ML-r2SCAN+rVV10 predicts that two-layer TaReTe₃ (remark: this method failed a lab check) has a reversible work of separation per unit interface area of 0.35 J/m².
ML-DFT (r2SCAN) predicts that a-SiO₂/a-HfO₂ (oxide layer: 50% Cs + 50% Nb) (remark: a learned potential made the glass; this method failed a lab check; the HfO2 is largely crystalline) has a ΔV_T of -1.21 V.
ML-DFT (r2SCAN) predicts that Sc₆AsP₅ (#12) has a formation energy per atom of -1.7 eV per atom.
ML-r2SCAN+rVV10 predicts that ZnSe(110) grown on SrMoO₄(001), fit 2 (remark: this method failed a lab check) has a work of separation (WoS) of 0.5 J/m².
ML-hybrid DFT (HSE06) gives Vac_O in C₇H₉NO₂S (#1) (remark: further charges may be stable) an ε(+1/0) − E_v of 0.4 eV.
ML-DFT (r2SCAN) gives CoNiZnSn (F-43m) a compression modulus of 152 GPa.
ML-BEEF-vdW, on RPBE's structures predicts that the (001) facet of NiCo₃Zr₄CaSb₄ (#139) has an adsorption energy ΔE_H calculated with the BEEF-vdW functional of 0.0 eV.
ML-DFT (r2SCAN) predicts that potassium chloride (KCl) (#225) has a static k value of 4.7.
ML-r2SCANh gives RhNa₁₆B₁₅O₃₂ (#1) an estimated band gap of 3.6 eV.
an ML model of a learned potential gives amorphous As59Al38Y3 oxide a density of 3.3 g/cm^3.
ML-DFT (r2SCAN) predicts that the a-ZrO₂/Mg₃Nb interface (remark: a learned potential made the glass) has an unrelaxed interfacial separation energy per unit area of 2.0 J/m².
ML-r2SCAN+rVV10 predicts that TiAl(001) grown on BeO(101̄0) (remark: this method failed a lab check) has a work of separation (WoS) of 1.5 J/m².